Surrogate-model predictions for known or invented materials (not simulated directly).

At the ML-r²SCAN+rVV10 with HSE06 band edges level, R-3m NaLuS2(0001) on P63/mmc MoTe2(0001) shows a ΔE_v (NaLuS2 relative to MoTe2) of 0.6 eV. At the ML-r²SCAN+rVV10 with HSE06 band edges level, the SrF2(110)/BaMgF4(010) heterojunction shows a ΔE_v (SrF2 relative to BaMgF4) of 0.6 eV. According to ML-r²SCAN+rVV10 with HSE06 band edges, Pnma GeS(100) on R-3m AgScO2(0001) has a ΔE_v (GeS relative to AgScO2) of -0.2 eV. At the ML-r²SCAN+rVV10 with HSE06 band edges level, P-3m1 Pr2O2Se(01-11) on P42/mmc PtS(101) (remark: 4f levels left out) shows a ΔE_v (Pr2O2Se relative to PtS) of -0.4 eV. At the ML-r²SCAN+rVV10 with HSE06 band edges level, P41212 SiO2(101) on Immm Li2PdO2(001) shows a ΔE_v (SiO2 relative to Li2PdO2) of -2.6 eV. According to ML-r²SCAN+rVV10 with HSE06 band edges, the PbF2(110)/NaYS2(10-14) heterojunction has a ΔE_v (PbF2 relative to NaYS2) of -2.1 eV. According to ML-r²SCAN+rVV10 with HSE06 band edges, the TlErS2(0001)/BiNbO4(010) heterojunction (remark: 4f levels left out) has a ΔE_v (TlErS2 relative to BiNbO4) of 2.2 eV. According to ML-r²SCAN+rVV10 with HSE06 band edges, the InSe(0001) (P-6m2)/ZrGeO4(001) heterojunction has a ΔE_v (InSe relative to ZrGeO4) of 3.2 eV. At the ML-r²SCAN+rVV10 with HSE06 band edges level, the RbCl(100)/MgTe2O5(110) heterojunction, lattice match 2 shows a ΔE_v (RbCl relative to MgTe2O5) of -1.6 eV. At the ML-r²SCAN+rVV10 with HSE06 band edges level, P63/mmc WSe2(0001) on I-42d CuInS2(110) shows a ΔE_v (WSe2 relative to CuInS2) of 0.5 eV. At the ML-r²SCAN+rVV10 with HSE06 band edges level, P63/mmc WS2(0001) on R3m GeTe(11-20), fit 2 shows a ΔE_v (WS2 relative to GeTe) of -0.7 eV. According to ML-r²SCAN+rVV10 with HSE06 band edges, the Ge3N4(10-10)/orthorhombic SrNb2O6(100) heterojunction, lattice match 2 has a ΔE_v (Ge3N4 relative to SrNb2O6) of 2.4 eV. At the ML-r²SCAN+rVV10 with HSE06 band edges level, the Bi2Ti4O11(100)/HfO2(001) (Pbca) heterojunction, lattice match 3 shows a ΔE_v (Bi2Ti4O11 relative to HfO2) of 0.9 eV. At the ML-r²SCAN+rVV10 with HSE06 band edges level, the MgI2(0001)/YTaO4(001) heterojunction shows a ΔE_v (MgI2 relative to YTaO4) of 1.7 eV. According to ML-r²SCAN+rVV10 with HSE06 band edges, F-43m SiGe(110) on Pa-3 FeS2(100) has a ΔE_v (SiGe relative to FeS2) of 1.6 eV. At the ML-r²SCAN+rVV10 with HSE06 band edges level, the SrMg2Sb2(10-11)/Sb2Te2Se(0001) heterojunction shows a ΔE_v (SrMg2Sb2 relative to Sb2Te2Se) of 0.6 eV.